- CuZn2BSe4 (space group C2/c), (110) facet: ML-r²SCAN surface formation energy 0.28 J/m2
- AgZn2GaSe4 (space group I-42m), at 300 K: ML-r2SCAN+rVV10 lattice thermal conductivity κ_l in the absence of isotopic disorder 3.07 W/mK
- Ga2S3 (space group Cc): ML-r2SCAN+rVV10 formation energy -0.81 eV atom⁻¹
- aluminum arsenide/In0.4375Al0.25Ga0.3125As0.4375Sb0.5625 heterojunction, (001) orientation, at the in-plane lattice constant of InP: ML-HSE06 + SOC (remark: this method failed a lab check) valence band step from In0.4375Al0.25Ga0.3125As0.4375Sb0.5625 to AlAs -0.92 eV